Estimated by a model fitted to DFT

When β-Co (100) on zircon-type ThSiO$_{4}$ (110) is calculated with ML-r²SCAN+rVV10 (remark: this method failed a lab check: work of separation), the work of separation is 1.19 J m-2.
We ran ML-r²SCAN+rVV10 on Ce (111) bonded to baddeleyite-structured HfO$_{2}$ ($\bar{1}$11) (remark: this method failed a lab check: a work of adhesion's change between two substrates) and found that its work of separation is 1.91 J m-2.
When trigonal Co$_{2}$AlSi$_{2}$ (0001) on hexagonal WN (10$\bar{1}$2) is calculated with ML-r²SCAN+rVV10, the work of separation is 3.78 J m-2.
When face-centered cubic Pt (111) on orthorhombic GeS (100) is calculated with ML-r²SCAN+rVV10 (remark: this method failed a lab check: work of separation), the work of separation is 1.75 J m-2.
We ran ML-r²SCAN+rVV10 on bct In (101) on rhombohedral NiS (10$\bar{1}$1) and found that its work of separation is 1.37 J m-2.
When L12 NbRh$_{3}$ (100) on tetragonal CoGa$_{3}$ (001) is calculated with ML-r²SCAN+rVV10, the work of separation is 4.68 J m-2.
We ran ML-r²SCAN+rVV10 on P63/mmc Ta2GaC(0001) on F-43m GaAs(111)A (remark: this method failed a lab check: work of separation) and found that its work of separation is 2.82 J m-2.
We ran ML-r²SCAN+rVV10 on Sn(100) on ScN(001) (rock salt structure) (remark: this method failed its lab check) and found that its work of separation is 0.76 J m-2.
When cubic LaRh$_{2}$ (111) on L12-ordered CuAu$_{3}$ (111) is calculated with ML-r²SCAN+rVV10, the work of separation is 2.82 J m-2.
When vacancy-ordered double perovskite Cs$_{2}$ZrCl$_{6}$ (100) on orthorhombic Si$_{2}$CN$_{4}$ (100) is calculated with ML-r²SCAN+rVV10, the work of separation is 0.19 J m-2.
We ran ML-r²SCAN+rVV10 on 3C-Ag (110) on cubic Nb$_{3}$Ge (100) and found that its work of separation is 2.74 J m-2.
When hexagonal MnSb (10$\bar{1}$0) on tetragonal AlGaAs$_{2}$ (100) [zincblende (110)] is calculated with ML-r²SCAN+rVV10 (remark: this method failed a lab check: work of separation), the work of separation is 1.46 J m-2.
We ran ML-r²SCAN+rVV10 on cubic CuCl (110) on γ-Sr$_{2}$GeSe$_{4}$ (010) and found that its work of separation is 0.55 J m-2.
When monoclinic SrAl$_{4}$O$_{7}$ (100) on trigonal SrZn$_{2}$P$_{2}$ (0001) is calculated with ML-r²SCAN+rVV10, the work of separation is 0.64 J m-2.
We ran ML-r²SCAN+rVV10 on WC-type ZrTe (10$\bar{1}$0) on orthorhombic CdP$_{2}$ (110) (remark: this method failed a lab check: work of separation) and found that its work of separation is 0.41 J m-2.
We ran ML-r²SCAN+rVV10 on trigonal Ta$_{2}$C (01$\bar{1}$1) on tetragonal Y$_{2}$BiO$_{2}$ (101) and found that its work of separation is 1.62 J m-2.